amorphous Ta58W22Ge20 oxide; ML-r2SCAN+rVV10 (remark: a learned potential made the glass); formation energy -2.59 eV/atom
amorphous Zr0.95Sr0.05O0.53N0.95; ML-r2SCAN+rVV10 (remark: a learned potential made the glass); formation energy -2.35 eV/atom
amorphous TiO2–Al2O3 (81 mol% TiO2, 19 mol% Al2O3); ML-r2SCAN+rVV10 (remark: a learned potential made the glass); formation energy -3.27 eV/atom
amorphous SnO2–ZnO–ZrO2 (65 mol% SnO2, 27 mol% ZnO, 8 mol% ZrO2); ML-r2SCAN+rVV10 (remark: a learned potential made the glass); formation energy -1.87 eV/atom
amorphous B39Mg32Co29; ML-r2SCAN (remark: a learned potential made the glass); formation energy -0.01 eV/atom
amorphous Zn67Al20Ga11Nb2 oxide; ML-r2SCAN+rVV10 (remark: a learned potential made the glass); formation energy -2.02 eV/atom
amorphous Se56Te31Ge13; ML-r2SCAN+rVV10 (remark: a learned potential made the glass); formation energy -0.02 eV/atom
amorphous HfO2–SiO2–Nb2O5 (59.1 mol% HfO2, 33.3 mol% SiO2, 7.5 mol% Nb2O5); ML-r2SCAN+rVV10 (remark: a learned potential made the glass); formation energy -3.33 eV/atom